Surrogate-model predictions

Task: estimate the ML-predicted r2SCAN+rVV10 result for Ta2Te3 (20-1)/A15 W (110).
Answer: work of separation 1.59 J m-2

Task: estimate the ML-predicted r2SCAN+rVV10 result for Fm-3m Al(111) on Cmcm SrSn(010).
Answer: work of separation 0.93 J m-2

Task: estimate the ML-predicted r2SCAN+rVV10 result for Na (110)/Mo-terminated MoB2 (0001) (remark: this method has passed no lab check, and failed one on pairs that react).
Answer: work of separation 1.45 J m-2

Q: What does ML-predicted r2SCAN+rVV10 give for BaMoO3 (110)/NaCl (100) (remark: this method failed a lab check: work of separation)?
A: The work of separation is 0.55 J m-2.

Task: estimate the ML-predicted r2SCAN+rVV10 result for Sc2C (01-11)/Ag (100).
Answer: work of separation 1.86 J m-2

Q: What does ML-predicted r2SCAN+rVV10 give for Pt3Ge (211)/YIr2 (111)?
A: The work of separation is 4.45 J m-2.

Task: estimate the ML-predicted r2SCAN+rVV10 result for Ta2C (01-11)/InBi (001).
Answer: work of separation 1.7 J m-2

Task: estimate the ML-predicted r2SCAN+rVV10 result for YGe (001)/Mo3Te4 (10-11).
Answer: work of separation 1.22 J m-2